ML-HSE06 with spin–orbit coupling predicts that the GaSb/In0.375Al0.625As0.4375Sb0.5625 interface on a (001) Al0.5625Ga0.4375Sb substrate (remark: this method failed a lab check) has a hole barrier from the first layer into the second of 0.48 eV. ML-DD-RSH-CAM with spin-orbit coupling gives Ca2SnTe3 (I4/mmm) an estimated band gap of 0.79 eV. ML-r2SCAN+U predicts that Si2Fe3P6TeO24 (P1) has a shear modulus of 37.3 GPa. ML-r2SCAN with hybrid band edges gives the interface between amorphous Hf0.6Ge0.4O2 and MoS2 monolayer (remark: a learned potential made the glass; this method failed a lab check) an electron barrier of 1.69 eV. ML-DFT (r2SCAN) gives amorphous SiMgOxNy (Si:Mg = 94:6, O:N = 48:52) (remark: a learned potential made the glass) a static dielectric constant of 6.69. ML-DFT (r2SCAN) predicts that a neutral Al vacancy in BeAl (Pm-3m) (Al-rich) has a defect formation energy of 0.25 eV. an ML model of a learned potential gives amorphous Si14Sb9S69Te8 a density of 2.66 g/cm³. ML-hybrid DFT (HSE06) predicts that interstitial H in CaYAgSe3 (C2/m) (remark: further charges may be stable) has a transition level above valence band (+1/0) of 0.94 eV.